formula  symmetry  case  method  E_surf [J/m²]
HfSi3(10-12)  P3m1  -  ML-r²SCAN  1.3
PbBi2Hf3Ba3O14(11-21)  P3m1  -  ML-r²SCAN  1.1
V3Si5Sb(201)  C2  -  ML-r²SCAN  1.6
Bi7Pt2Ba3(11-3)  P2/m  -  ML-r2SCAN+rVV10  0.6
GdAlO3  P42/mmc  (105) surface  ML-r²SCAN  1.7
NbVSrKO6(110)  Fddd  -  ML-PBEsol  1.0
Mn2BaAsP(110)  I4mm  -  ML-r2SCAN+rVV10  1.0
ThRhC2  Amm2  (102) surface  ML-r²SCAN  1.5